Properties predicted by machine learning for known or invented materials

With ML-r2SCAN+rVV10 with HSE06 band edges, we obtain for the Mg (0001)/SrCN2 (01-12) contact (remark: this method failed a lab check) a Schottky barrier height for electrons of 1.4 eV.

With ML-r²SCAN, we obtain for calcium tantalum iridium oxide (CaTaIrO6) (space group P312) (at 300 K) a lattice thermal conductivity without isotope scattering of 4 W m-1 K-1.